formula; symmetry; functional; size of hydrostatic d [pC/N]
Ag4HfTe4; I-42m; ML-r2SCAN+rVV10 and r2SCAN; 0.00
HgBeS2; P-4m2; ML-r2SCAN+rVV10 and r2SCAN; 0.00
ordered Hf0.25Ti0.75O2; P1; ML-r2SCAN; 9.04
Sr2YF7; Cm; ML-r2SCAN; 3.02
CaHg2Te3; Imm2; ML-r2SCAN+rVV10 and r2SCAN; 0.90
NiTiTaO6; P4_2nm; ML-r2SCAN+U and HSE06; 0.80
Sr3ScTaO7; I4mm; ML-r2SCAN+U and HSE06; 6.01
wurtzite-derived Zn3MoN4; -; ML-r2SCAN; 0.54
AgVP2O6; C2; ML-r2SCAN+rVV10 and HSE06; 1.52
KClO3; R3c; ML-r2SCAN; 15.17
BaVSi4O11; Pna2_1; ML-r2SCAN+U and HSE06; 1.05
Tm3FeBeS7; P6_3; ML-r2SCAN and HSE06; 5.30
Zn3BeO4; Pmn2_1; ML-r2SCAN; 0.40
Ca3FeTaO7; I4mm; ML-r2SCAN+U and HSE06; 10.77
V2Zn12As4O27; P21; ML-r2SCAN; 2.63
Cs2Tl6Si3TeSe6; I-42d; ML-r2SCAN; 0.80
TiO(BrO3)2; Cmc2_1; ML-r2SCAN+rVV10 and r2SCAN; 11.41
SbSeS5; P1; ML-r2SCAN+rVV10 and r2SCAN; 18.97
SrTl2ZrO6; R3; ML-r2SCAN; 4.20
MgZnS2; Pna21; ML-r2SCAN; 0.33
EuCdGeS4; Ama2; ML-PBEsol+U; 2.27
Ca3In4Ga2Se12; C2; ML-r2SCAN; 2.07
Hf2Pd2AlBi; I-42d; ML-r2SCAN; 0.00
Sc3Ag3Sb4; I-43d; ML-r2SCAN; 0.00